Values estimated by a neural network for known or invented materials (not simulated directly).

[ML-DFT-r2SCAN] ScCuN2 [P4/nmm]: reflectance at 550 nm = 36.8 %
[ML-DFT-r2SCAN] Y2RhTe3Ga4 [P-4m2]: reflectance at 550 nm = 44.2 %
[ML-DFT-r2SCAN] Y3RhPd2In3 [P-62m]: reflectance at 550 nm = 46.7 %
[ML-DFT-r2SCAN] Fe12BeAl3 [Pm-3m]: reflectance at 550 nm = 59.9 %
[ML-DFT-r2SCAN] Hf4BZn3 [P4/mmm]: reflectance at 550 nm = 53.1 %
[ML-DFT-r2SCAN] Sc12SiTe3Se6S2 [C2]: reflectance at 550 nm = 26.9 %
[ML-DFT-r2SCAN] Yb4ZnInO [Cmcm]: reflectance at 550 nm = 52.0 %
[ML-DFT-r2SCAN] Zn2Ga5B5Pt2 [R3m]: reflectance at 550 nm = 51.6 %
[ML-DFT-r2SCAN] Sc3Ni2Ir4 [C2/m]: reflectance at 550 nm = 58.3 %
[ML-DFT-r2SCAN] MgSc7Al11Ir2Se2 [Cm]: reflectance at 550 nm = 52.6 %
[ML-DFT-r2SCAN] CuAgAuPd [F-43m]: reflectance at 550 nm = 59.0 %
[ML-DFT-r2SCAN] RhPt3Zn4 [I4/mmm]: reflectance at 550 nm = 55.7 %
[ML-DFT-r2SCAN] Zn4Al3 [C2/m]: reflectance at 550 nm = 84.3 %
[ML-DFT-r2SCAN] Ca2Pt4NiGa3 [I41/amd]: reflectance at 550 nm = 59.6 %
[ML-DFT-r2SCAN] LaMg2 [I4/mmm]: reflectance at 550 nm = 66.6 %
[ML-r2SCAN+rVV10] ScSrPtZn [R3m]: reflectance at 550 nm = 52.0 %